Surrogate-model predictions for real and hypothetical materials (not first-principles results):

trigonal Ba3 O9 Ti2 Zr1 (#164), at 300 kelvin; ML-DFT (r2SCAN); lattice thermal conductivity along the c axis: 5 W/(m K)